These calculated values have been blurred a little, so none is exact

When the Hf_Si-Si_N pair in beta-Si3N4 is calculated with approximate HSE06, the transition level above valence band (-1/-2) is 4.82 eV.
When F on O's site next to Hf on La's site in hexagonal La2O3 [P-3m1] is calculated with approximate HSE06, the transition level for -1/-2 relative to the VBM is 5.3 eV.
We ran approximate HSE06 on the 1NN complex of an empty Hf lattice site with the O monovacancy in HfZrO4 [Pc] (an ordered alloy) (remark: v_Hf–v_O(-4) may not be converged; v_Hf–v_O(-6) may not be converged) and found that its transition level for -4/-6 relative to the VBM is 5.42 eV.
We ran approximate HSE06 on a single H interstitial paired with N on the O sublattice at nearest-neighbour distance in polar orthorhombic HfO2 [Pca21] (remark: the host may rearrange around N_O–H_i(+6); N_O–H_i(+6) may not be converged) and found that its position of the +6/+4 level above the VBM is 0.83 eV.